Compound	Symmetry	System	Method	E_form [eV]
LiZnAsS3	Cc	neutral Li vacancy, Li-rich	ML-r²SCAN	3.6
CsPO2F2	No. 62	neutral P vacancy defect, phosphorus chemical potential at its upper limit	ML-r²SCAN	11.1
Nd2MgSiO6	No. 148	neutral O vacancy defect, oxygen chemical potential at its upper limit	ML-r²SCAN	6.7
NbAs2	No. 12	neutral Nb vacancy defect, niobium chemical potential at its upper limit	ML-r²SCAN	4.8
HfGeO4	P-1	neutral Hf vacancy, Hf-rich	ML-r²SCAN	16.5
AgGe2SbTe4	R-3m	neutral Te vacancy, Te-rich	ML-r²SCAN	1.3
Sr2Nb2O7	No. 63	neutral Nb vacancy defect, niobium chemical potential at its upper limit	ML-r²SCAN	14.0
Cs8Hf7N12	No. 12	neutral N vacancy defect, nitrogen chemical potential at its upper limit	ML-r²SCAN	3.4
Mg2TiO4	Ima2	neutral O vacancy, O-rich	ML-r²SCAN	6.1
Y2O2(CrO4)	No. 15	neutral O vacancy defect, oxygen chemical potential at its upper limit	ML-r²SCAN	2.9
PtSi	Pnma	neutral Si vacancy, Si-rich	ML-r²SCAN	0.6
ZrAl2Sn2Pd8	Amm2	neutral Sn vacancy, Sn-rich	ML-GGA-PBEsol	1.8
RbAg3Se2	No. 12	neutral Se vacancy defect, selenium chemical potential at its upper limit	ML-HSE	1.8
SrYAuSe3	No. 14	neutral Se vacancy defect, selenium chemical potential at its upper limit	ML-r2SCAN+rVV10	1.9
Sr2Ga2FeBiAu	No. 225	neutral Sr vacancy defect, strontium chemical potential at its upper limit	ML-r2SCAN+rVV10	2.4
Na6MnTe4	P63mc	neutral Te vacancy, Te-rich	ML-r2SCAN+rVV10	3.9
Sr2HgMoO6	No. 225	neutral O vacancy defect, oxygen chemical potential at its upper limit	ML-r²SCAN	1.9
TaIn	No. 109	neutral Ta vacancy defect, tantalum chemical potential at its upper limit	ML-r²SCAN	1.1
CaPa2F11	No. 72	neutral Pa vacancy defect, protactinium chemical potential at its upper limit	ML-r²SCAN	8.1
Sm7LuAl8Ge8	No. 8	neutral Al vacancy defect, aluminum chemical potential at its upper limit	ML-r²SCAN	0.6
Cu2ZrAs3	No. 12	neutral As vacancy defect, arsenic chemical potential at its upper limit	ML-r2SCAN+rVV10	1.2
NpS5	No. 63	neutral S vacancy defect, sulfur chemical potential at its upper limit	ML-r2SCAN+rVV10	0.6
GaGeSe3	No. 162	neutral Se vacancy defect, selenium chemical potential at its upper limit	ML-r2SCAN+rVV10	1.3
Li2CaSiO4	I-42m	neutral O vacancy, O-rich	ML-r²SCAN	6.5
LiBeN	Cmce	neutral N vacancy, N-rich	ML-r²SCAN	5.1
Ti2Pt	No. 139	neutral Ti vacancy defect, titanium chemical potential at its upper limit	ML-GGA-PBEsol	2.6
MgCuF4	No. 15	neutral Mg vacancy defect, magnesium chemical potential at its upper limit	ML-r²SCAN	10.8
Nb2C	No. 141	neutral C vacancy defect, carbon chemical potential at its upper limit	ML-r²SCAN	2.6
CaBi2O5	No. 63	neutral O vacancy defect, oxygen chemical potential at its upper limit	ML-r2SCAN+U	0.5
Ga13Sn3	No. 38	neutral Ga vacancy defect, gallium chemical potential at its upper limit	ML-r²SCAN	0.0
SrCaMgP2	Cmc21	neutral Mg vacancy, Mg-rich	ML-r2SCAN+rVV10	3.6
ScTaO4	No. 129	neutral O vacancy defect, oxygen chemical potential at its upper limit	ML-r²SCAN	5.9